Rough figures, taken from calculations and perturbed at random

{"compound": "4H-SiC", "space_group": "P63mc", "system": "Si vacancy as a nearest neighbour of the F-on-C substitution", "method": "approximate HSE06", "remark": "v_Si(-4) may not be converged; v_Si can rearrange into a lower defect", "equilibrium binding energy at the conduction band's bottom [eV]": 4.64}
{"compound": "monoclinic HfO2", "system": "Sn_Hf substitution beside lanthanum at a hafnium site", "method": "approximate HSE06", "remark": "the host may rearrange around La_Hf(+2)", "binding energy for E_F pinned at the host's own trapped hole's level [eV]": 0.59}
{"compound": "diamond cubic Si", "system": "Au_Si-Ga_Si complex", "method": "approximate HSE06", "fixed-charge binding energy for Au_Si(+1) + Ga_Si(-1) + h⁺ → Au_Si–Ga_Si(+1) [eV]": 1.41}
{"compound": "zinc-blende GaSb", "system": "Be on the Ga site paired with the Ga vacancy", "method": "approximate HSE06", "equilibrium binding energy at mid-gap [eV]": 0.07}
{"compound": "monoclinic ZrO2", "space_group": "P21/c", "system": "first-neighbour pair formed by substitutional Nb on the Zr site and interstitial F", "method": "approximate HSE06", "remark": "Nb_Zr–F_i can rearrange into a lower defect", "position of the 0/-1 level above the VBM [eV]": 3.91}
{"compound": "alpha-Al2O3", "system": "calcium in place of one aluminum atom next to a Ca_Al substitution", "method": "approximate HSE06", "binding energy (positive if they attract) (Ca_Al(0) + Ca_Al(0) → Ca_Al–Ca_Al(0)) [eV]": 0.9}
{"compound": "c-In2O3", "system": "Al on In's site next to Ge on In's site", "method": "approximate HSE06", "binding energy in the neutral charge state [eV]": 0.2}
{"compound": "HfZrO4", "space_group": "Pc", "system": "vacant Hf site, an ordered alloy", "method": "approximate HSE06", "remark": "the host may rearrange around v_Hf(-1); v_Hf can rearrange into a lower defect", "transition level above valence band (-1/-2) [eV]": 2.44}